Estimates, from a fitted model

# ML-estimated bandgap [eV]; ML-estimated polycrystalline shear modulus [GPa]; ML-estimated Debye characteristic temperature [K]; ML-estimated highest Γ-point phonon frequency [cm-1]
SnH6I4O3, 2.09 6.5 150 2616
Sr(ScSe2)2 (Fddd), 1.86 31.8 270 276
CuHg(SON)4, 2.11 11.4 210 1576
Na0.4Cs0.6CrFe4Se8, 0.40 14.1 190 336
Pb3Ta2S8, 1.29 19.9 190 403
cubic CsGeCl2Br (Pm-3m), 2.72 10.2 170 174
Ga6SbAs5, 1.00 43.4 320 266
Sr8.007Ge2.043Bi7.949Te3.6Se20.4, 0.57 21.1 190 202
cubic PtSc2S4 (Fd-3m), 1.25 34.3 310 377
Cs5SnI8Br, 1.96 4.65 96 157
KNb0.71Ta0.29O3, 3.20 74 460 727
Cs3Bi1.96Ce0.04Cl9, 3.15 7.1 140 289
AgHgSeI, 2.01 7.3 100 219
MgSnAs2, 1.11 23.6 270 300
Zn0.42Cd2.58P2 (P42/nmc), 0.79 26.1 240 312
MnCr1.94Ti0.06O4, 2.70 69 550 672